Ba3SiTe5As2 in P1, triclinic by ML-DFT-r2SCAN → r2SCAN band gap before spin-orbit correction 1.2 eV
Ge3Se4 in P-1, triclinic by ML-DFT-r2SCAN → crystal density 4.6 g/cm³
Y-Gd-Ag compound Y3GdAg in Cm, monoclinic by ML-DFT-r2SCAN → RMS Fermi velocity 1.9 ×10⁵ m/s
Sc4In8Te6P3Se in Pmm2, orthorhombic by ML-r²SCAN+rVV10 → lowest plasma frequency ωp 0.4 eV
Ti4NbNi3 in P4/mmm by ML-DFT-r2SCAN → ΔHf (incl. SOC) -0.2 eV atom⁻¹
Sr-V-Pt compound SrVPt6 in P4/mmm, tetragonal by ML-DFT-r2SCAN → Re(ε) at 633 nm -3
Mg8AuZn2 in C2/m by ML-DFT-r2SCAN → Drude plasma energy (maximum over directions) 6.5 eV
Ca-Ag-In compound CaAgIn in P6_3/mmc, hexagonal by ML-r²SCAN+rVV10 → estimated band gap in the presence of spin-orbit coupling 0.0 eV
Ca2GaSbO6 in R-3, rhombohedral by ML-DFT-r2SCAN → vibrational free energy F_vib at T = 1000 K -218 meV per atom
Sb2O3 in P31c by ML-DFT-r2SCAN → electron polaron effective mass 1.1 mₑ
YNiZn in Imma by ML-DFT-r2SCAN → −ε1/ε2 at 633 nm 0.2
Ir2SnIn4 in R-3m by ML-DFT-r2SCAN → ε2 at 633 nm 13
Lu3Ga14GePt2 in C2/m, monoclinic by ML-DFT-r2SCAN → resistivity–mean free path product (ρλ) 20 ×10⁻¹⁶ Ω m²
Al4C2TeS in I-4 by ML-DFT-r2SCAN → binding energy E_pol of a hole polaron 46 meV
Y-Ta-Co compound YTaCo in P4/nmm, tetragonal by ML-DFT-r2SCAN → crystal density 9 g/cm³
Zr-Co-Cu compound Zr3Co2Cu in P4/mmm, tetragonal by ML-DFT-r2SCAN → imaginary part of the interband dielectric function at 0.75 eV 44
Na5US6 in C2/m by ML-r²SCAN+rVV10 → magnetic moment 0.00 μB per atom
Sc-Zn-In compound Sc3Zn2In3 in P-62m, hexagonal by ML-DFT-r2SCAN (remark: probably metallic, and in good metals electrons carry most of the heat) → minimum lattice thermal conductivity 0.76 W/m-K
Pd3In4(PO4)6 in P-1, triclinic by ML-r²SCAN+U → average speed of sound 3.5 km s⁻¹
HfCuNiZr in F-43m by ML-DFT-r2SCAN → estimated band gap in the presence of spin-orbit coupling 0.0 eV
NiZrTeO6 in P-31c, trigonal by ML-r²SCAN+U → phonon cut-off frequency ν_max 731 cm^-1
Ca3(SeO4)(SO3)2 in P21, at 300 K by ML-DFT-r2SCAN → lattice thermal conductivity along [001] 1.0 W/m-K
sodium erbium telluride (NaErTe2) in R-3m, rhombohedral by ML-r²SCAN+rVV10 shifted to the HSE06 gap (remark: 4f levels left out) → estimated energy difference ΔE (absorption onset minus band gap) 1.22 eV
LaY2Si3Pt15 in I4mm, tetragonal by ML-DFT-r2SCAN → density of electronic states at εF 0.34 per eV per atom